crystal, space group, method, largest phonon DOS gap [cm⁻¹]
CsSb, P21/c, ML-r2SCAN+rVV10, 19
MnCu6O8, Fm-3m, ML-r2SCAN+U, 5
LaYSe3, R3m, ML-r2SCAN+rVV10, 5
ZrYO2N, P6_3cm, ML-DFT-r2SCAN, 6
Rb2(OH)Cl, P21/m, ML-r2SCAN+rVV10, 2690
Rb4Re2I7F7, P1, ML-DFT-r2SCAN, 168
Ba2Ca2Ga4CN3, P4mm, ML-DFT-r2SCAN, 423
Ag3TaTe2Se2, Cmm2, ML-r2SCAN+rVV10, 39